Machine-learning estimates, not calculations

* 4H-SiC (space group P63mc), N in place of one Si atom paired with O on the C site: surrogate HSE06 (remark: shallow levels aren't counted) transition level below conduction band (+2/+1) 2.66 eV